Estimates from a network trained on simulations (not simulated directly)

SnSb2AuCl8F5 (I4/m, #87) | ML-r2SCAN+rVV10 shifted to the HSE06 gap | threshold energy for direct absorption of 1 per micrometer: 3.1 eV
BaDy4Lu2SeS9 (P-1, #2) | ML-r2SCAN+rVV10 shifted to the HSE06 gap | threshold energy for direct absorption of 1 per micrometer: 3.0 eV
SrV2Zn4SnO11 (P-6m2) | ML-r2SCAN shifted to the HSE06 gap | threshold energy for direct absorption of 1 per micrometer: 2.9 eV
CaYAs7O20 (C2/c, #15) | ML-r2SCAN shifted to the HSE06 gap | threshold energy for direct absorption of 1 per micrometer: 5.2 eV
C26H22Cu3Br8O10 (P-1, #2) | ML-r2SCAN+rVV10 shifted to the HSE06 gap | threshold energy for direct absorption of 1 per micrometer: 2.9 eV
BiGaCr2S6 (P2_1/m, #11) | ML-r2SCAN+rVV10 shifted to the HSE06 gap | threshold energy for direct absorption of 1 per micrometer: 2.3 eV
Ag2TiF8 (P-3m1, #164) | ML-r2SCAN shifted to the HSE06 gap | threshold energy for direct absorption of 1 per micrometer: 2.8 eV
AlInTeO6 (P312) | ML-r2SCAN shifted to the HSE06 gap | threshold energy for direct absorption of 1 per micrometer: 4.2 eV
C10H26Cl2N6NiO8 (P-1, #2) | ML-r2SCAN+rVV10 shifted to the HSE06 gap | threshold energy for direct absorption of 1 per micrometer: 4.8 eV
Li5NI2 (R-3m) | ML-r2SCAN shifted to the HSE06 gap | threshold energy for direct absorption of 1 per micrometer: 3.6 eV
ScAsF5 (C2/c, #15) | ML-r2SCAN+U shifted to the HSE06 gap | threshold energy for direct absorption of 1 per micrometer: 5.5 eV
NiV2O2F6 (C2, #5) | ML-r2SCAN+U shifted to the HSE06 gap | threshold energy for direct absorption of 1 per micrometer: 3.3 eV
double perovskite Sr2SmSbO6 | ML-r2SCAN shifted to the HSE06 gap | threshold energy for direct absorption of 1 per micrometer: 6.1 eV
Ba2SrBr6 (P-62m) | ML-r2SCAN+rVV10 shifted to the HSE06 gap | threshold energy for direct absorption of 1 per micrometer: 5.7 eV
TlCeH2Cl8 (P-1, #2) | ML-r2SCAN+U+rVV10 shifted to the HSE06 gap | threshold energy for direct absorption of 1 per micrometer: 2.6 eV
CsAg3S2 (Pbcn, #60) | ML-r2SCAN shifted to the HSE06 gap | threshold energy for direct absorption of 1 per micrometer: 2.1 eV
NaCaCoH6 (I2_12_12_1, #24) | ML-r2SCAN shifted to the HSE06 gap | threshold energy for direct absorption of 1 per micrometer: 4.7 eV
AuIn3Te5 (P-1, #2) | ML-r2SCAN+rVV10 shifted to the HSE06 gap | threshold energy for direct absorption of 1 per micrometer: 1.0 eV
CsSrAcI6 (P312, #149) | ML-r2SCAN+rVV10 shifted to the HSE06 gap | threshold energy for direct absorption of 1 per micrometer: 5.0 eV
C2H20CdN6O12Se2 (P-1, #2) | ML-r2SCAN+rVV10 shifted to the HSE06 gap | threshold energy for direct absorption of 1 per micrometer: 6.3 eV
SnOS (P21/c) | ML-r2SCAN+rVV10 shifted to the HSE06 gap | threshold energy for direct absorption of 1 per micrometer: 2.4 eV
CsRbTe2O5 (I212121) | ML-r2SCAN shifted to the HSE06 gap | threshold energy for direct absorption of 1 per micrometer: 4.3 eV
RbLa(CO3)2 (C2/c, #15) | ML-r2SCAN shifted to the HSE06 gap | threshold energy for direct absorption of 1 per micrometer: 6.7 eV
Tm3Tl3Se4S2 (R-3m, #166) | ML-r2SCAN+rVV10 shifted to the HSE06 gap | threshold energy for direct absorption of 1 per micrometer: 2.8 eV
K3YIn2S6 (C2/m, #12) | ML-r2SCAN shifted to the HSE06 gap with spin–orbit coupling | threshold energy for direct absorption of 1 per micrometer: 3.1 eV
CaMn2W4O12 (P1, #1) | ML-r2SCAN+U shifted to the HSE06 gap | threshold energy for direct absorption of 1 per micrometer: 1.6 eV
LiGaSiO4 (Ccce, #68) | ML-r2SCAN shifted to the HSE06 gap | threshold energy for direct absorption of 1 per micrometer: 6.3 eV
TlGe2PTe4 (R3m, #160) | ML-r2SCAN shifted to the HSE06 gap | threshold energy for direct absorption of 1 per micrometer: 0.8 eV
TlCeAg2S3 (Pnma, #62) | ML-r2SCAN shifted to the HSE06 gap | threshold energy for direct absorption of 1 per micrometer: 2.3 eV
NaCa4SbO7 (P6_3mc, #186) | ML-r2SCAN shifted to the HSE06 gap | threshold energy for direct absorption of 1 per micrometer: 4.9 eV
Be4O3Se (P-4m2) | ML-r2SCAN shifted to the HSE06 gap | threshold energy for direct absorption of 1 per micrometer: 5.6 eV
Fe4Nb2Se9 (Cc) | ML-r2SCAN+U shifted to the HSE06 gap | threshold energy for direct absorption of 1 per micrometer: 1.0 eV